Estimates for ideal, clean interfaces

surrogate r2SCAN+rVV10 predicts that Pbca PdS2(001) on R-3m NaErS2(10-14) has an interface separation energy of 0.5 J/m2. surrogate r2SCAN+rVV10 predicts that F-43m GaAs(100) on Fm-3m Li2Te(111) has an interface separation energy of 0.5 J/m2. surrogate r2SCAN+rVV10 gives ScPtSb(110) [F-43m] with an InGaO$_3$(10-12) [P6$_3$/mmc] overlayer an interface separation energy of 1.6 J/m2. surrogate r2SCAN+rVV10 predicts that GeTe(100) [Fm-3m] with a Ta(110) [Im-3m] overlayer (remark: this method failed a lab check: work of separation) has an interface separation energy of 3 J/m2. surrogate r2SCAN+rVV10 predicts that Cu$_2$O(110) [Pn-3m] with a FePt(001) [P4/mmm] overlayer (remark: this method failed a lab check: work of separation) has an interface separation energy of 2.5 J/m2. surrogate r2SCAN+rVV10 gives ScAlO$_3$(100) [Pnma] with a BeS(100) [F-43m] overlayer an interface separation energy of 1.6 J/m2. surrogate r2SCAN+rVV10 predicts that Nb$_3$Sn(110) [Pm-3n] with a TaN(11-20) [P-6m2] overlayer has an interface separation energy of 4.3 J/m2. surrogate r2SCAN+rVV10 gives MgAl$_2$O$_4$(100) [Fd-3m] with a TiIr$_3$(100) [Pm-3m] overlayer (remark: this method failed a lab check: work of separation) an interface separation energy of 3.1 J/m2. surrogate r2SCAN+rVV10 gives Pb(001) on WB(112) (α-MoB structure) (remark: this method has passed no lab check, and failed one on pairs that react) a work of interfacial separation per unit area of 1.6 J/m2. surrogate r2SCAN+rVV10 predicts that I4/mmm Cs2HgO2(001) on F-43m CuI(110) has an interface separation energy of 0.2 J/m2. surrogate r2SCAN+rVV10 predicts that TlBiS$_2$(01-12) [R-3m] with an Au$_2$O$_3$(110) [Fdd2] overlayer has an interface separation energy of 2.2 J/m2. surrogate r2SCAN+rVV10 gives SrHg(111) [Pm-3m] with an YPt$_2$(111) [Fd-3m] overlayer an interface separation energy of 2.4 J/m2.